Estimates for ideal, clean interfaces

* cubic InSb(111)A on an antifluorite Na₂Te(111) substrate: ML-predicted r2SCAN+rVV10 separation work 0.46 J/m^2
* tetragonal BAsO₄(100) on a cubic SrTe(100) substrate: ML-predicted r2SCAN+rVV10 separation work 0.43 J/m^2